These calculated values have been blurred a little, so none is exact

cuprite Cu2O, Na in place of one Cu atom beside Na substituting for Cu by approximate HSE06 => neutral-state association energy -0.21 eV
monoclinic Ga2O3, Al_Ga-O_i complex by approximate HSE06 => binding energy for all-neutral constituents 0.22 eV
alpha-Al2O3, first-neighbour pair formed by a vacant Al site and C substituting for Al by approximate HSE06 (remark: v_Al can rearrange into a lower defect) => binding energy (positive if they attract) (C_Al(+1) + v_Al(-3) → C_Al–v_Al(-2)) 2.12 eV
rutile SnO2, O vacancy and a vacancy left by a missing Sn atom side by side by approximate HSE06 (remark: v_O–v_Sn can rearrange into a lower defect; v_Sn can rearrange into a lower defect) => energy lowering upon pairing, v_O(+2) + v_Sn(-3) → v_O–v_Sn(-1) 4.78 eV
monoclinic ZrO2 (P21/c), Ge occupying one Zr site as a nearest neighbour of the Nb-on-Zr substitution by approximate HSE06 => binding energy (positive if they attract) (Ge_Zr(-2) + Nb_Zr(0) → Ge_Zr–Nb_Zr(-2)) 0.13 eV
monoclinic HfO2, Al_Hf-H_i pair by approximate HSE06 => charge-conserving binding energy for Al_Hf(-1) + H_i(+1) → Al_Hf–H_i(0) 0.63 eV
2H-AlN, Zr on the Al sublattice in the first coordination shell of Ga occupying one Al site by approximate HSE06 => charge-neutral pair binding energy 0.29 eV
Hf0.5Zr0.5O2 in hafnia's polar orthorhombic form, with Hf and Zr in alternate (001) planes, C on O's site next to a vacancy of O by approximate HSE06 => binding energy of the complex formed via C_O(-2) + v_O(0) → C_O–v_O(-2) 0.42 eV
C (Fd-3m), vacancy on the C site next to a V_C vacancy by approximate HSE06 => fixed-charge binding energy (q = -1) 3.87 eV
zinc-blende GaAs (F-43m), Mg on Ga's site next to O on As's site by approximate HSE06 (remark: the host may rearrange around O_As(-1)) => association energy for Mg_Ga(-1) + O_As(-1) → Mg_Ga–O_As(-2) 1.01 eV
anatase TiO2 (I41/amd), V_O-V_Ti pair by approximate HSE06 => binding energy (positive if they attract) (v_O(+2) + v_Ti(-4) → v_O–v_Ti(-2)) 1.61 eV
wurtzite GaN, lithium substituting for gallium next to phosphorus on the nitrogen site by approximate HSE06 (remark: Li_Ga–P_N(+2) can rearrange into a lower defect; Li_Ga–P_N can rearrange into a lower defect) => reaction energy gain for Li_Ga(+1) + P_N(+1) → Li_Ga–P_N(+2) 4.48 eV
silicon, Pt on Si's site next to Sn on Si's site by approximate HSE06 => binding energy (positive if they attract) (between neutral defects) 0.13 eV
wurtzite ZnO (P63mc), Si substituting for Zn directly beside Mg at a site normally held by Zn by approximate HSE06 => binding energy at E_F = the valence band's top -0.19 eV
bulk 2H-WS2, vacant S site paired with a missing S atom by approximate HSE06 (remark: v_S–v_S(-2) has its parts in two layers) => fixed-charge binding energy (q = -2) 0.2 eV
4H-SiC, N_i interstitial beside an extra, interstitial N atom by approximate HSE06 (remark: N_i can rearrange into a lower defect) => energy released by the reaction N_i(0) + N_i(0) → N_i–N_i(0) 2.47 eV
quartz-type GeO2, Y in place of one Ge atom beside a P atom occupying a Ge site by approximate HSE06 (remark: Y_Ge can rearrange into a lower defect) => pair binding energy (P_Ge(+1) + Y_Ge(-1) → P_Ge–Y_Ge(0)) 1.27 eV